Properties predicted by machine learning for materials that may not exist (not first-principles results).

ML-r²SCAN gives BaPd₄Ag₈ [I4/mmm, tetragonal] a mean atomic volume of 19 A^3/atom. ML-r²SCAN gives La₃NiLiO₆ [P3̄, trigonal] (300 K) a coherences' conductivity κ_C as a percentage of total lattice thermal conductivity of 24. ML-r²SCAN+U gives Mn5(AsO4)3Cl [P63/m] a Debye temperature of 410 K. ML-r²SCAN gives Hf₅Th₅Fe₃Ge₃ [P4̄m2, tetragonal] a compressional wave velocity of 3.8 km s⁻¹. ML-r²SCAN gives Sn2ScCr3S8 [R-3m] a F_vib including zero-point energy at 600 K of -120 meV per atom. ML-r²SCAN gives Mg2Se3O8 [Pnna] an elastic tensor component C11 of 100 GPa. ML-r²SCAN predicts that MgPd₄IrSb [R3m, rhombohedral] has a R at λ = 450 nm of 56 %. ML-r²SCAN gives Ca₂MnS₃ [Immm, orthorhombic] a Debye temperature of 441 K.